Estimated by a model fitted to DFT

monoclinic HfO2 (P21/c), In on Hf's site next to interstitial O | estimated HSE06 (remark: shallow levels aren't counted) | trap level Et − Ev (2+/+) 0.34 eV
monoclinic ordered Hf0.5Zr0.5O2 (Pc), complex formed by a strontium dopant on a hafnium site and a sodium interstitial, an ordered alloy | ML-HSE06 (remark: shallow levels aren't counted) | trap level Et − Ev (-/3-) 5.45 eV
4H-SiC (P63mc), Ga on Si's site next to vanadium (V, which isn't a vacancy) on Si's site | surrogate HSE06 (remark: shallow levels aren't counted) | trap level Et − Ev (-/2-) 2.56 eV